Within ML-r2SCAN, Nb5 O15 V1 (space group Cc, no. 9) is found to have an electron band mass of 1.61 m_e.